{"formula": "bismuth molybdenum oxide Bi14MoO24", "sg": "P1, #1", "case": "F_{i}", "xc": "an ML model of the study of a defect (r2SCAN, against HSE06's band edges)", "remark": "further charges may be stable", "mid-gap defect formation energy in the most favourable chemical-potential limit [eV]": 0.25}
{"formula": "nickel molybdenum fluoride NiMo3F20", "sg": "P-1, #2", "xc": "ML-HSE06 hybrid DFT", "high-frequency dielectric constant": 2.38}
{"formula": "BaCaSn2PbAu3", "sg": "I4mm, #107", "xc": "ML-r2SCAN meta-GGA", "plasma frequency [eV]": 4.03}
{"formula": "Sr2CuGa3", "sg": "Imm2", "case": "(112) surface", "xc": "ML-DFT (PBEsol)", "work function Φ [eV]": 3.28}
{"formula": "Cd(0001) on top of Sn-terminated Ti2SnC(0001)", "xc": "ML-r2SCAN+rVV10", "remark": "this method failed a lab check", "separation work [J m⁻²]": 1.20}
{"formula": "Gd2GaSbO7", "sg": "Imma, #74", "xc": "ML-r2SCAN meta-GGA", "average electron effective mass [mₑ]": 0.41}
{"formula": "amorphous Sn85Si15 oxide", "xc": "ML-r2SCAN+rVV10", "remark": "a learned potential made the glass", "density (d) [g/cm^3]": 5.92}
{"formula": "barium tin iridium oxide BaSnIrO6", "sg": "P312, #149", "case": "at 300 K", "xc": "ML-r2SCAN meta-GGA", "lattice contribution to thermal conductivity in the isotopically pure limit [W/(m K)]": 4.6}